A machine-learned model estimated all of the following values to approximate the stated functional; they are not calculations or measurements. Some random noise has been added.

Checked the ML-estimated HSE binding energy of the complex (positive means attraction) for neutral defects for S on F's site next to interstitial B in CaF2 (Fm-3m) and got 7.5 eV.
Property: E_bind for neutral defects (isolated defects minus complex); system: Cd on In's site next to interstitial Ag in zinc-blende InP (F-43m); ML-estimated HSE value: about 1.4 eV.
Using ML-estimated HSE, we find that the binding energy of the complex (energy cost of separating the pair) for neutral defects for interstitial Ta next to interstitial W in cubic Sc2O3 (Ia-3) is 0.6 eV.
Result for a complex of substitutional Cl on the S site and the Cr_W substitutional defect at nearest-neighbour separation in monolayer WS<sub>2</sub> (remark: all defects neutral), ML-estimated HSE level, defect-pair binding energy: 2.0 eV.
The ML-estimated HSE result for the binding energy Eb (neutral pair from neutral constituents, > 0 is attractive) of the copper-ruthenium pair (Cu_Zn–Ru_i) in zinc-blende ZnS (F-43m) is about 3.52 eV.
For the E<sub>bind</sub> (neutral defects, > 0 is attractive) of Br on N's site next to Cu on Ga's site in wurtzite GaN (P63mc), ML-estimated HSE yields about 4.2 eV.
What does ML-estimated HSE give for the pair binding energy (neutral defects, energy released on pairing) of Cu replacing Ga adjacent to Fe in an interstitial position (Cu_{Ga}–Fe_{i}) in GaP (gallium(III) phosphide)? 2.24 eV.
The ML-estimated HSE number for the Eb (neutral pair from neutral constituents, energy cost of separating the pair) of a defect pair of a Nb-on-Mg substitution and an Y-on-Mg substitution in cubic magnesium oxide (Fm-3m) is 2.2 eV.
This section concerns the Sb–P complex (SbAl–PN) in AlN (aluminum nitride), whose binding energy (positive if they attract) (between neutral defects) in ML-estimated HSE is 1.2 eV.
Density functional theory with ML-estimated HSE puts the complex binding energy (neutral defects, energy cost of separating the pair) for the complex formed by a missing O atom and O-site As in tetragonal germanium dioxide at 1.80 eV.
For La on the Al site adjacent to Au at an interstitial site (La_Al–Au_i) in 2H-AlN, we find the ML-estimated HSE Eb (positive means attraction) for neutral pair from neutral constituents to be 0.1 eV.
In ML-estimated HSE, the binding energy Eb (neutral pair from neutral constituents, > 0 is attractive) associated with the iron-sulfur pair (Fe_Cd–S_Te) in zincblende cadmium(II) telluride (F-43m, #216) is 0.6 eV.
The ML-estimated HSE association energy for neutral pair from neutral constituents (positive if bound) for H on N's site next to interstitial Zr in wurtzite AlN (P63mc) is 2.5 eV.
As for the nickel–fluorine complex (Niᵢ–F_O) in rutile TiO₂, the binding energy (positive if they attract) (between neutral defects) with ML-estimated HSE comes out at about -0.09 eV.
Modelling a complex of H in an interstitial position and a substitutional S impurity at the O site in alpha-quartz silica with ML-estimated HSE, one finds that the binding energy (positive if they attract) (between neutral defects) is 0.25 eV.
